| Compound | Space group | Method | Remark | Estimated band gap [eV] |
|---|---|---|---|---|
| orthorhombic Cu2 Mg1 S3 | Fdd2, no. 43 | ML-HSE | - | 0.00 |
| LaY5Sb6 | C2/m | ML-HSE | - | 0.00 |
| monoclinic Ag1 Br4 Hg1 | C2/m, no. 12 | ML-HSE | - | 0.74 |
| monoclinic Fe11 O16 | C2/m, no. 12 | ML-HSE | - | 1.00 |
| orthorhombic F21 Fe1 Ni3 Ti3 | Pna21, no. 33 | ML-HSE | - | 4.22 |
| rhombohedral Ga2 In1 O6 Y1 | R3, no. 146 | an ML model of an optimally tuned hybrid with spin-orbit coupling | - | 5.03 |
| monoclinic Ba1 Li1 N3 U1 | C2/c, no. 15 | ML-HSE | - | 2.21 |
| monoclinic Cs1 Ga1 Sn2 Te3 Th3 | Cm, no. 8 | ML-HSE | - | 0.00 |
| monoclinic As1 Nb1 O16 Ti6 | P21/c, no. 14 | ML-HSE | - | 3.29 |
| Mn2(PO4)3 | R-3 | ML-HSE | - | 0.20 |
| rhombohedral Ho2 O14 S2 Zn1 Zr2 | R-3m, no. 166 | ML-HSE | 4f levels left out | 5.55 |
| orthorhombic K1 La2 Rb1 S4 | Cmcm, no. 63 | ML-HSE | - | 2.94 |
| tetragonal Al1 Ge3 In5 S8 Se6 | P4/m, no. 83 | ML-HSE | - | 2.07 |
| KBaIrH6 | F-43m | ML-HSE | - | 4.49 |
| orthorhombic Cu1 Mn4 Se3 | Cmmm, no. 65 | ML-HSE | - | 1.24 |
| trigonal Ba1 F6 Na1 Sc1 | P-31c, no. 163 | ML-HSE | - | 9.32 |
| Ti3Se3Ge | P63/m | ML-HSE | - | 0.00 |
| trigonal Ca6 Cl1 I2 N3 | P-3m1, no. 164 | ML-HSE | - | 3.22 |
| triclinic Ni1 O18 Pb6 W4 | P1, no. 1 | ML-HSE | - | 1.81 |
| tetragonal Cu1 Sb2 Sc1 | P4/nmm, no. 129 | ML-HSE | - | 0.00 |
| trigonal K3 O6 Th2 Tl1 | P3, no. 143 | ML-HSE | - | 3.55 |
| triclinic Al3 Pt3 Si2 | P-1, no. 2 | ML-HSE | - | 0.00 |
| orthorhombic B3 H12 N1 P2 | Amm2, no. 38 | ML-HSE | - | 6.22 |
| monoclinic Mo2 O9 Te1 Tl2 | C2/c, no. 15 | ML-HSE | - | 3.63 |